README: all listed values are machine-learned estimates of what the stated method would give and should not be cited as calculations or measurements. Some random noise has been added.

For a system consisting of interstitial Au held at a vacant site bordered by three Zn in substitutional positions in diamond cubic silicon (Fd-3m), the surrogate HSE06 hybrid DFT interstitial binding energy (relative to the existing neutral cluster and a distant neutral interstitial, positive if bound) is 4.1 eV.
Note that the surrogate r2SCAN+rVV10 work of adhesion (energy per area to part the interface into relaxed surfaces, leaving the impurity where the energy is lower) for the interface between Au (001) and Y2SiO5 (-111) containing 9.2e14 atoms/cm² of Cl (remark: this method failed a lab check: a work of adhesion's change between two substrates) is 1.30 J/m^2.
The surrogate r2SCAN+rVV10 relaxed film-substrate work of separation for the Ag (111)/tetragonal zirconia-type ZrO2 (001) junction incorporating Cr at 12.4 atoms per nm² (remark: this method failed a lab check: a work of adhesion's change between two substrates) is 2.1 J/m^2.
Surrogate r2SCAN meta-GGA puts the minimum segregation energy (interface minus semiconductor interior, at the most favourable site) for the Zn/Si (100) interface with an extra Mn atom between lattice sites (remark: an idealized interface) at -1.4 eV.
The work of adhesion (energy per area to part the interface into relaxed surfaces, leaving the impurity where the energy is lower) for Ni (001) in contact with SrF2 (111) across an interface containing 8.3 atoms of P per square nanometre (remark: not checked against measurements), according to surrogate r2SCAN meta-GGA, is 0.0 J/m^2.
The entry for PtCoO2 (01-12) covered first with 4.3e14 atoms/cm² of Cl and then with Co (0001) (remark: this method has passed no lab check, and failed one on pairs that react) records the surrogate r2SCAN+rVV10 work of separation after relaxation as 0.5 J/m^2.
Result for HfN (110) covered first with a sheet density of 1.3e15 S atoms per cm² and then with W (110) (remark: not checked against measurements), surrogate r2SCAN meta-GGA level, work of separation (relaxed separated slabs minus the joined interface, per unit area, with the impurity on its preferred side): about 2.10 J/m^2.
For a system consisting of the Au (111)-on-BaO (001) interface carrying 1/3 ML of O (remark: not checked against measurements), the surrogate r2SCAN meta-GGA relaxed work of separation is 0.1 J/m^2.
